Neural-network predictions for real and hypothetical materials

La2AgAu (space group Pmc21) by ML-r2SCAN → rms band velocity at the Fermi level 3.15 ×10⁵ m/s
NiThSb (space group #194) by ML-r2SCAN → J_s 0.027 T
Ag2Ca3Br8 (space group #12) by ML-r²SCAN+rVV10 → energy distance from the lowest conduction band to the next 0.97 eV
NiAlCa2Sr (space group #123) by ML-r2SCAN → reflectivity at 650 nm 54.2 %
ZnRu2Ti (space group #123) by ML-r2SCAN → reflectivity at 450 nm 57.0 %
Ac4AsNSe2 (space group #10) by ML-r²SCAN+rVV10 → R_min at the reflectivity dip 8.8 %
NiRh2Ti2 (space group #139) by ML-r2SCAN → max. plasma freq. 3.70 eV
Sm6Ca23Ba2C17 (space group #190) by ML-r2SCAN → Debye velocity 2.75 km s⁻¹
Y3Mn2Si2Pd9Pt3 (space group #63) by ML-r2SCAN → bulk modulus B 151 GPa
YVNb (space group #63) by ML-r2SCAN → interband ε_2 at 0.75 eV 48.7
Bi4PtMn3 (space group #1) by ML-r2SCAN → bulk modulus B 43 GPa
InMg3 (space group #139) by ML-r2SCAN → N(E_F) 0.374 per eV per atom
VCaO3Cl (space group #62), at 300 kelvin by ML-r2SCAN → mode-heat-capacity-weighted average anharmonic linewidth as a percentage of frequency 3.52
LaIn3B4O12 (space group #155) by ML-r²SCAN+U → in-plane (ab) hole effective mass 2.65 mₑ
Mg3Ta2O8 (space group Cmce), at 300 K by ML-r2SCAN → phonon thermal conductivity for a grain size of 100 nm 4.6 W/(m K)
NiMn2P3O12 (space group #2) by ML-r²SCAN+U shifted to the HSE06 gap → ideal PCE at 0.5 μm absorber thickness (direct transitions only) 17.1 %